Learned estimates of DFT results for known or invented materials (not first-principles results)

ML-r2SCAN+rVV10 predicts that amorphous 42.6Y2O3-26.4ZrO2-12.4Al2O3-18.6HfO2 (mol%) (remark: a learned potential made the glass) has a Young's modulus of 126 GPa.
ML-HSE06 + spin-orbit coupling predicts that the Hg0.0625Mg0.9375S0.625Te0.375/GaP heterojunction on a (001) InP substrate (remark: this method failed a lab check) has a hole barrier from the first layer into the second of -0.69 eV.
ML-r2SCAN predicts that Mn3Sc4 [Immm, orthorhombic] has a mean linear thermal expansion at 300 K of 12.7 ppm/K.
ML-r2SCAN with HSE06 band edges predicts that a substitutional O impurity at the As site (OAs) in pyrite-type PtAs2 (in the growth that favours it most) (remark: further charges may be stable) has a formation energy with Fermi level in mid gap of 1.47 eV.
ML-r2SCAN+rVV10 predicts that the zircon-structured ZrSiO4(100)–Re(0001) interface (remark: this method failed a lab check) has a work of separation of 1.13 J/m².
ML-r2SCAN gives Al3W on amorphous ZrO2 (remark: a learned potential made the glass) a unrelaxed work of separation of 1.97 J/m².
ML-r2SCAN predicts that PrAu2As2 [P4/nmm, tetragonal] has a plasma frequency of 4.13 eV.
ML-r2SCAN gives La8SeS3F16 [Pmc2_1, orthorhombic] a predicted band gap of 3.26 eV.
ML-r2SCAN+rVV10 gives the MnP-structured PtSi(011)–Sn(100) interface (remark: this method failed a lab check) a work of separation of 1.50 J/m².
ML-r2SCANh predicts that Ca2Ta2O7 [Imma, orthorhombic] has an electronic permittivity of 4.08.
ML-r2SCAN+rVV10 predicts that the lithium niobate-structured LiNbO3(11−20)–Os(0001) interface (remark: this method failed a lab check) has a work of separation of 1.63 J/m².
ML-r2SCAN+rVV10 predicts that La2YTe4 [Imma] has a predicted band gap of 0.00 eV.
ML-HSE06 + spin-orbit coupling gives the In0.6875Al0.3125As0.5P0.5/AlAs0.0625Sb0.9375 heterojunction on a (001) GaAs substrate (remark: this method failed a lab check) a hole barrier from the first layer into the second of -0.90 eV.
ML-r2SCAN with HSE06 band edges gives a F monovacancy (VF) in CaGaF5 [C2/c, monoclinic] (remark: further charges may be stable) a transition level above valence band (+1/0) of 6.22 eV.
ML-HSE06 gives a-Si0.64La0.24Y0.12O0.987N0.555 (remark: a learned potential made the glass) a predicted gap with tail states of 4.35 eV.
ML-r2SCAN+U+rVV10 gives BaFe2Br8 [C2/m, monoclinic] a mean electron effective mass of 18.0 m_e.